{"formula": "SrCdRbCl5", "sg": "No. 15", "xc": "ML-r2SCAN+U+rVV10 shifted to the HSE06 gap", "refractive index in the long-wavelength limit": 1.62}
{"formula": "NaHBrCl", "sg": "No. 8", "xc": "ML-r2SCAN+rVV10 shifted to the HSE06 gap", "refractive index in the long-wavelength limit": 1.62}
{"formula": "NaAlSi2O6", "sg": "No. 15", "xc": "ML-r2SCAN shifted to the HSE06 gap", "refractive index in the long-wavelength limit": 1.61}
{"formula": "NaCaPO4 (calcium sodium phosphate)", "sg": "No. 9", "xc": "ML-r2SCAN shifted to the HSE06 gap", "refractive index in the long-wavelength limit": 1.590}
{"formula": "Na2Cd3GeO6", "sg": "No. 12", "xc": "ML-r2SCAN shifted to the HSE06 gap", "refractive index in the long-wavelength limit": 1.97}
{"formula": "CaMgTaO4F", "sg": "No. 15", "xc": "ML-r2SCAN shifted to the HSE06 gap", "refractive index in the long-wavelength limit": 1.76}
{"formula": "C5H4ZnO4", "sg": "No. 92", "xc": "ML-r2SCAN+rVV10 shifted to the HSE06 gap", "refractive index in the long-wavelength limit": 1.64}
{"formula": "Na6SBrClO", "sg": "No. 221", "xc": "ML-r2SCAN shifted to the HSE06 gap", "refractive index in the long-wavelength limit": 1.73}
{"formula": "C9H6N3W", "sg": "I4/m", "xc": "ML-r2SCAN+rVV10 shifted to the HSE06 gap", "refractive index in the long-wavelength limit": 2.12}
{"formula": "C7H10BrNO4S", "sg": "P-1", "xc": "ML-r2SCAN+rVV10 shifted to the HSE06 gap", "refractive index in the long-wavelength limit": 1.71}
{"formula": "PtB2S4O16", "sg": "P-1", "xc": "ML-r2SCAN+rVV10 shifted to the HSE06 gap", "refractive index in the long-wavelength limit": 1.64}
{"formula": "Na4PbSi2Se6", "sg": "No. 5", "xc": "ML-r2SCAN shifted to the HSE06 gap + spin-orbit coupling", "refractive index in the long-wavelength limit": 2.45}
{"formula": "Ca3Te2S", "sg": "P-3m1", "xc": "ML-r2SCAN+rVV10 shifted to the HSE06 gap", "refractive index in the long-wavelength limit": 2.36}
{"formula": "K3Ca12Zn2Sb11", "sg": "No. 38", "xc": "ML-r2SCAN+rVV10 shifted to the HSE06 gap", "refractive index in the long-wavelength limit": 3.08}
{"formula": "Sr4Nb3O10(AsO4)", "sg": "No. 12", "xc": "ML-r2SCAN shifted to the HSE06 gap", "refractive index in the long-wavelength limit": 2.05}
{"formula": "Pu2H4Te", "sg": "No. 166", "xc": "ML-r2SCAN shifted to the HSE06 gap", "refractive index in the long-wavelength limit": 2.68}